At the ML-r²SCAN level, tetragonal Eu₄Hf₁₃W₃N₂₄ [P4̄m2] shows an estimated Eg of 0.00 eV.